# ML estimates for possibly hypothetical materials

Calculations on K4Sc33Pd6Se12S12 in R-3m with ML-r2SCAN meta-GGA yield an E_form of -1.64 eV/atom.
With ML-r2SCAN+rVV10, we obtain for VGa8Ir2Pt7 in P2/c an E_form of -0.61 eV/atom.